Surrogate-model predictions

- tetragonal BaTiO3(100) with a MgB2(10-10) overlayer: ML-predicted r²SCAN+rVV10 (remark: this method failed a lab check: work of separation) work of interfacial separation 2.75 J/m²
- Ti-terminated Ti3AlC2(0001) (312 MAX type)–CuAu(101) interface: ML-predicted r²SCAN+rVV10 (remark: this method has passed no lab check, and failed one on pairs that react) work of separation (WoS) 3.97 J/m²